Machine-learning estimates (not calculations)

Calculations on amorphous 44.6Al₂O₃·20.7Sc₂O₃·34.7TeO₂ with an ML model of a learned potential yield a mass density of 3.73 g cm⁻³.

With ML-r2SCAN, we obtain for the Al(Zr) alloy at 800 K a grain boundary segregation free energy of -0.43 eV.

With ML-LDA, we obtain for the (113) Ti₂BaP₂O surface [#123] a work function of 3.58 eV.

Calculations on amorphous 82.4HfO₂·9.9Al₂O₃·7.7ZrO₂ with ML-r2SCAN+rVV10 (remark: a learned potential made the glass) yield a modulus of elasticity in tension of 153 GPa.

Calculations on Ga₂WZr₆ [#189] with ML-r2SCAN yield a compression modulus of 114 GPa.

Calculations on Bi₃InTe₃O₁₂ [#2] with ML-r2SCAN yield an electron effective mass of 1.29 m_e.

With ML-r2SCAN with HSE06 band edges, we obtain for the Sn–diamond (110) interface (remark: this method failed a lab check) a barrier height Φ_Bn of 4.20 eV.

With ML-r2SCAN+rVV10, we obtain for a film of tetragonal NbP (101) on cubic PbSe (100), lattice match 2 (remark: this method failed a lab check) a W_sep of 1.37 J/m2.